According to ML-r2SCAN, PtTi₂Zn (I4/mmm, tetragonal) has a plasma frequency of 4.38 eV. According to ML-r²SCAN+rVV10 with HSE06 band edges, the ZnTe(111)B [F4̄3m]/TiNiSn(100) [F4̄3m] heterojunction has a valence band step from TiNiSn to ZnTe of -0.31 eV. According to ML-r2SCAN, AsMn₂Ni₃Pd₄Ti₂Zr₃ (Amm2, orthorhombic) has a bulk elastic modulus of 150 GPa. At the ML-r2SCAN level, Ir₈La₃Mg (R3m, rhombohedral) shows a bulk elastic modulus of 192 GPa. At the ML-HSE06 + spin-orbit coupling level, the GaAsSb (25% Sb)–InGaAs (12.5% In) heterointerface, strained to GaAs (001) (remark: this method failed a lab check) shows a valence band step from In₀.₁₂₅Ga₀.₈₇₅As to GaAs₀.₇₅Sb₀.₂₅ of 0.33 eV. At the ML-r²SCAN+rVV10 level, a-Sn–Mg–Ga–Ta–O (20.2 at.% Sn, 9.5 at.% Mg, 4 at.% Ga, 2.9 at.% Ta and 63.3 at.% O) (remark: a learned potential made the glass) shows a volumetric mass density of 6.03 g/cm³. According to ML-r²SCAN+rVV10 with HSE06 band edges, VTc(100) [Pm3̄m] on a CuSbS₂(001) [Pnma] substrate (remark: this method failed a lab check) has an electron Schottky barrier of 0.69 eV. At the ML-r²SCAN with HSE06 band edges level, Cu on Cs's site in Cs4CuGaTe4 (I-4) (remark: further charges may be stable) shows a charge-state transition level (0/-) referenced to the VBM of 1.64 eV. At the ML-HSE06 level, BiAl3O6 (C2221) shows a ΔHf of -2.61 eV/atom. According to ML-r²SCAN+rVV10, single-layer PbI₂/NbN(100) has a rigid work of separation of 1.02 J/m^2. According to ML-r2SCAN, Al₂O₇Zr₂ (Pa3̄, cubic) has a predicted band gap of 4.09 eV. At the ML-r2SCAN level, Ca₂SSe (P4̄m2, tetragonal) shows an ε∞ (r2SCAN) of 3.70.